Calculated results with some random noise added

{"compound": "BeO", "space_group": "P63mc", "system": "As atom at an interstitial site in charge state -1, wurtzite", "method": "approximate HSE06", "energy barrier for diffusion (excluding formation) (in all three dimensions) [eV]": 1.16}
{"compound": "SiC", "system": "mobile interstitial Ge [+2], 4H", "method": "approximate r2SCAN", "hopping barrier for long-range diffusion (within the (0 0 1) plane) [eV]": 2.11}